Surrogate-model predictions

Compound & Theory & Remark & Work of separation [J/m²] \\
\hline
tetragonal YSi2(001) deposited on cubic Ir2P(100) & ML-r²SCAN+rVV10 & - & 6.89 \\
cubic NbC(100) deposited on tetragonal Si3Ge(110) [diamond structure (100)] & ML-r²SCAN+rVV10 & this method failed a lab check: work of separation & 1.39 \\
Pm-3m LaPd3(111) on P63/mmc MoSe2(0001) & ML-r²SCAN+rVV10 & this method failed a lab check: work of separation & 1.05 \\
rhombohedral BiAlO3(11-20) deposited on cubic CaF2(110) & ML-r²SCAN+rVV10 & - & 1.18 \\
hexagonal Sc5Ge3(10-10) deposited on hexagonal ThNi2(10-10) & ML-r²SCAN+rVV10 & - & 3.75 \\
HfO2(001) [Pbca] deposited on monoclinic TaON(100) & ML-r²SCAN+rVV10 & - & 3.37 \\
orthorhombic SrRuO3(010) deposited on trigonal CaMg2Bi2(0001) & ML-r²SCAN+rVV10 & this method failed a lab check: work of separation & 2.54 \\
monoclinic Ir4Si5(001) deposited on hexagonal NbN(10-11) & ML-r²SCAN+rVV10 & - & 3.49 \\
P-31c Ti3O(0001) on P63/mmc Ti3Al(0001) & ML-r²SCAN+rVV10 & - & 4.7 \\
rhombohedral Ni3C(10-14) deposited on cubic Fe(110) & ML-r²SCAN+rVV10 & - & 4.52 \\
orthorhombic NiSi(111) deposited on hexagonal Pm(0001) & ML-r²SCAN+rVV10 & - & 3.44 \\
hexagonal YCu5(10-10) deposited on orthorhombic NbB(010) & ML-r²SCAN+rVV10 & - & 3.89 \\
orthorhombic Ni2Si(001) deposited on orthorhombic FeAl6(001) & ML-r²SCAN+rVV10 & - & 3.63 \\
cubic Pd3Sn(100) deposited on hexagonal InGaO3(0001) & ML-r²SCAN+rVV10 & this method failed a lab check: work of separation & 1.22 \\
interface between Rh(111) and fluorite-type CeO2(110) & ML-r²SCAN+rVV10 & this method failed a lab check: a work of adhesion's change between two substrates & 1.64 \\
cubic ThP(100) deposited on tetragonal Mo2B(211) & ML-r²SCAN+rVV10 & - & 2.91 \\